Surrogate-model predictions for possibly hypothetical materials (not simulated directly)

Task: estimate the ML-r²SCAN result for Ta7Ga5FeCoRh (space group Pm).
Answer: reflectance at 450 nm 50.3 %

Q: What does ML-r²SCAN give for Pd3SiS (space group Pmc2_1)?
A: The reflectance at 450 nm is 46.7 %.